Note: every value here is a machine-learned estimate of the named method's result; none was calculated or measured. Some random noise has been added.

The entry for a film of Ta(110) on Fe2P-type Pd2Si(10-11) with 8.2 atoms/nm² of Zr at the interface (remark: not checked against measurements) records the ML-estimated r2SCAN relaxed work of separation (impurity left on the energetically preferred surface) as 3.60 J/m².
Note that the ML-estimated r2SCAN work of separation (relaxed, with the impurity staying on whichever surface gives the lower energy) for the Pt(111)/rock salt-type MgO(110) boundary decorated with Cl at a coverage of 3/4 ML (remark: not checked against measurements) is about 0.7 J/m².
Question: For Cr(110) on NbN(110) (rock salt structure) with 3.1 atoms/nm² of O where the two meet (remark: not checked against measurements), what is the interfacial work of separation in ML-estimated r2SCAN? Answer: 3.09 J/m2.
Note that the ML-estimated r2SCAN work of separation for the NiAl(110)-on-LaAlO3(10-10) (rhombohedral perovskite structure) interface carrying a sheet density of 8.6e14 Cl atoms per cm² (remark: not checked against measurements) is about 0.2 J/m².
The short answer is that the ML-estimated r2SCAN+rVV10 relaxed work of separation for Sn(100) deposited over O at a dose of 8.2e14 cm^-2 on Ga-ended 211 MAX-type Ti2GaC(0001) (remark: this method has passed no lab check, and failed one on pairs that react) is 0.5 J/m².
The short answer is that the ML-estimated r2SCAN film-substrate work of separation (including relaxation, with the impurity remaining on the surface where it is more stable) for a film of Ag(111) on InTaO4(010) (wolframite structure) with 1.0e15 Cl atoms per square centimetre at the interface (remark: not checked against measurements) is 0.11 J/m2.
The entry for Mg(0001) on MoB2(10-14) (rhombohedral MoB2 structure) with 1/3 ML of N where the two meet (remark: not checked against measurements) records the ML-estimated r2SCAN interfacial work of separation (both surfaces relaxed, impurity retained by the one that binds it more strongly) as about 2.1 J/m2.
